Surrogate-model predictions

Within ML-estimated HSE06, a Cu interstitial paired with Si on the As site in GaAs is found to have a binding energy Eb (isolated defects minus complex) for Fermi energy at the conduction band edge of 0.55 eV.
Migration of the In_{C}–Vac_{C} pair in rock-salt TaC in Fm-3m was studied in ML-predicted r2SCAN, where its migration barrier equals 4.71 eV.
Ge on Ga's site next to interstitial Ni in wurtzite GaN in P63mc was studied in ML-estimated HSE06 (remark: shallow levels aren't counted), where its transition level ε(2+/+) measured from the VBM equals 1.23 eV.
A Cr interstitial paired with an O-on-Zr antisite in m-ZrO2 was studied in ML-estimated HSE06 (remark: shallow levels aren't counted), where its transition level ε(−/2−) measured down from the CBM equals 1.54 eV.
A vanadium interstitial paired with Y on the Hf site in monoclinic HfO2 was studied in ML-HSE06 (remark: shallow levels aren't counted), where its transition level ε(−/2−) measured from the VBM equals 5.16 eV.
Within ML-estimated HSE06, P on O's site next to Sr on Sn's site in rutile SnO2 in P42/mnm is found to have a binding energy Eb (isolated defects minus complex) for P_{O}^5+ + Sr_{Sn}^2- → (P_{O}–Sr_{Sn})^3+ of 4.46 eV.
Within ML-predicted HSE06, Lu on the La site paired with Hf on the La site in hexagonal La2O3 is found to have a binding energy Eb (isolated defects minus complex) for Fermi energy at mid-gap of 0.22 eV.
Sc on the Si site paired with O on the Si site in 4H-SiC in P6_3mc was studied in estimated HSE06 (remark: shallow levels aren't counted), where its transition level ε(−/2−) measured from the VBM equals 3.1 eV.